None of the values below was calculated or measured; each is a machine-learned estimate of what the named method would yield. Some random noise has been added.

In this work, the pair stabilization energy (energy saved by combining two neutral defects into a neutral complex) for a complex of Pt substituting for Ge and substitutional Ag on the Si site at nearest-neighbour separation in SiGe (F-43m) at the ML-HSE06 level is 0.3 eV.
As for a single W interstitial held at a complex of one vacancy and one Sn on adjoining lattice sites in Ge (Fd-3m), the attachment energy (one extra neutral interstitial joining a neutral cluster, positive if bound) with ML-HSE06 comes out at 2.5 eV.
We report the ML-HSE06 pair binding energy (energy of the isolated neutral defects minus that of the neutral pair) for a defect pair in SiGe (F-43m) with Fe substituting for Ge next to the Hf_i defect as 2.0 eV.
Next is a single Zn4V defect in silicon (remark: all defects neutral), where ML-HSE06 puts the total vacancy-dopant binding energy at about 6.7 eV.
The ML-HSE06 data give the neutral-pair binding energy (positive when the pair is more stable than its separate neutral parts) for the first-neighbour pair formed by the C-on-Si substitution and one Zr atom in an interstitial position in SiGe, ordered as zinc blende (the real alloy is random) as 0.5 eV.
For an extra O atom between lattice sites held at a dopant-vacancy complex of composition Se3V in silicon, ML-HSE06 gives the sequential binding energy (energy with which the preformed neutral cluster holds one further neutral interstitial) as 1.2 eV.
For the 1NN complex of Ag substituting for Si with the La-on-Si substitution in SiGe, ordered as zinc blende (the real alloy is random) (remark: all defects neutral), the defect-pair binding energy expected from ML-HSE06 is 1.1 eV.
We consider an interstitial Fe atom immediately neighbouring one Fe atom in an interstitial position in SiGe (F-43m), for which the ML-HSE06 pair binding energy (energy of the isolated neutral defects minus that of the neutral pair) is 1.4 eV.
Our ML-HSE06 estimate of the neutral-pair binding energy for a pair of adjacent defects in germanium comprising W on the Ge sublattice and P on a host lattice site is 1.5 eV.
For a complex of one vacancy and three As and one Sb on adjoining lattice sites in Ge (Fd-3m), ML-HSE06 gives the total binding energy (neutral cluster relative to all its separate neutral parts, positive if bound) as about 6.4 eV.
Method: ML-HSE06; property: pair binding energy (neutral charge states, negative if unbound); structure: a complex of Ag at a site normally held by Ge and a substitutional Ni atom at nearest-neighbour separation in germanium; value: 0.3 eV.
[ML-HSE06] The binding energy (cost of moving the two defects far apart, all species neutral) for S at an interstitial site in the first coordination shell of a single Nb interstitial in germanium is 0.66 eV.
What does ML-HSE06 give for the binding energy (energy released when two neutral defects form a neutral pair) of Y occupying one Si site in the first coordination shell of one S atom in an interstitial position in SiGe? 2.2 eV.
Property: pair dissociation energy (energy needed to split the neutral pair into isolated neutral defects); system: C substituting for Si and the Zr_i defect side by side in SiGe, ordered as zinc blende (the real alloy is random); ML-HSE06 value: 0.5 eV.
The value we adopt for the ML-HSE06 binding energy (separated minus paired, all defects neutral) of SiGe with Cr on the Si sublattice sitting right next to an extra C atom between lattice sites is about 2.4 eV.
Checked the ML-HSE06 complex binding energy (sum of the two neutral formation energies minus that of the neutral pair) for the nearest-neighbour pair of the Ru_Si substitutional defect and a single Si vacancy in SiGe, ordered as zinc blende (the real alloy is random) and got 0.14 eV.
Evaluating the neutral-pair binding energy for a defect pair in SiGe, ordered as zinc blende (the real alloy is random) with a vacancy on the Si sublattice next to Hf on the Ge sublattice with ML-HSE06 gives 2.6 eV.
